This document contains no calculations or measurements, only machine-learned estimates of what each named method would give. Some random noise has been added.

Going by ML-predicted r2SCAN, the segregation energy per dopant atom for Mg at a site normally held by Si at an interface site in the Hf/SiGe(001) stack (remark: an idealized interface) should be about -2.9 eV.
If ML-predicted r2SCAN is used for the W(110)-on-rock salt-type HfC(001) interface carrying O at 11.7 atoms per nm² (remark: not checked against measurements), the resulting film-substrate work of separation (including relaxation, with the impurity remaining on the surface where it is more stable) is 0.73 J/m2.
Note on an added Mo atom on top of the layer adjacent to a single W vacancy in monolayer WS2: pair binding strength (energy by which the neutral pair lies below its separate neutral constituents) with ML-predicted HSE06 is 7.3 eV.
Turning to the complex formed when Ru at an interstitial site joins a vacancy decorated with three Sn on adjacent substitutional sites in germanium (remark: all defects neutral), the ML-predicted HSE06 incremental interstitial binding energy amounts to 2.55 eV.
For the Nb interstitial at the buried interface of PtIn2 (relaxed from COD 9009697)-covered Ge(110) (remark: an idealized interface), the segregation energy (negative when the best interface site is more stable than a site inside the semiconductor) at the ML-predicted r2SCAN level of theory is about -3.1 eV.
The ML-predicted HSE06 number for the defect-pair binding energy of the first-neighbour pair formed by the Ti_i defect and one Br atom in place of a host C atom in 3C-SiC (remark: all defects neutral) is -0.10 eV.
In the ML-predicted r2SCAN description of the Mg-on-Si substitution at the buried interface of TaC-covered Si(110) (remark: an idealized interface), the interfacial segregation energy (energy at the preferred interface site, taking the semiconductor interior as zero) is -3.0 eV.
The relaxed separation work for Pt(001) on NaTaO3(120) (orthorhombic perovskite structure) with Cr at 13.7 atoms per nm² trapped beneath the film (remark: not checked against measurements), according to ML-predicted r2SCAN, is 1.62 J/m2.
The short answer is that the ML-predicted r2SCAN+rVV10 interfacial work of separation for the Ta(110)/TiAl-ended Ti3AlN(001) (antiperovskite structure) interface with 0.44 ML of F (remark: this method has passed no lab check, and failed one on pairs that react) is 2.0 J/m².
